Estimated by a model fitted to DFT

According to estimated r2SCAN+rVV10, the NbO(100) [Pm-3m]/V5Si3(100) [I4/mcm] interface has a W_sep of 4.05 J/m^2. According to estimated r2SCAN+rVV10, the PdCu3(100) [Pm-3m]/ZrB12(100) [Fm-3m] interface has a W_sep of 3.8 J/m^2. According to estimated r2SCAN+rVV10, the W5Si3(100) [I4/mcm]/ThNi2(0001) [P6/mmm] interface has a W_sep of 4.39 J/m^2. According to estimated r2SCAN+rVV10, the NdMg2(110) [Fd-3m]/Cs2PbCl6(110) [Fm-3m] interface (remark: this method failed a lab check: work of separation) has a W_sep of 2.18 J/m^2. According to estimated r2SCAN+rVV10, the Nb(110) [Im-3m]/Ta2AlC(0001) [P63/mmc] interface has a W_sep of 5.52 J/m^2. According to estimated r2SCAN+rVV10, the Y2BiO2(101) [I4/mmm]/NdSe(100) [Fm-3m] interface has a W_sep of 1.06 J/m^2. At the estimated r2SCAN+rVV10 level, the KZnF3(110) [Pm-3m]/CaO(100) [Fm-3m] interface shows a W_sep of 0.84 J/m^2. According to estimated r2SCAN+rVV10, Pt(001) on a MoN(10−11) substrate (remark: this method has passed no lab check, and failed one on pairs that react) has a W_sep of 3.66 J/m^2. At the estimated r2SCAN+rVV10 level, I4/mcm W5Si3(100) on I-43d Cu15Si4(100) shows a W_sep of 3.35 J/m^2. At the estimated r2SCAN+rVV10 level, the CuSe2(001) [Pnnm]/Y6WO12(01-12) [R-3] interface (remark: this method failed a lab check: work of separation) shows a W_sep of 0.79 J/m^2. According to estimated r2SCAN+rVV10, the TiSb2(101) [I4/mcm]/Nb2AlC(0001) [P63/mmc] interface has a W_sep of 3.55 J/m^2. At the estimated r2SCAN+rVV10 level, P-3m1 PdTe2(0001) on P21/m Ta2Se3(10-1) shows a W_sep of 0.41 J/m^2. According to estimated r2SCAN+rVV10, the NaInSe2(10-14) [R-3m]/AlInAs2(112) [P-4m2] [zincblende (110)] interface has a W_sep of 0.6 J/m^2. According to estimated r2SCAN+rVV10, the HgIn(10-14) [R-3m]/PbF2(111) [Fm-3m] interface (remark: this method failed a lab check: work of separation) has a W_sep of 0.42 J/m^2. At the estimated r2SCAN+rVV10 level, the LaTaO4(100) [P21/c]/Bi2SiO5(110) [Cmc21] interface shows a W_sep of 1.63 J/m^2. According to estimated r2SCAN+rVV10, the NbRh3(111) [Pm-3m]/YRh2(111) [Fd-3m] interface has a W_sep of 4.04 J/m^2.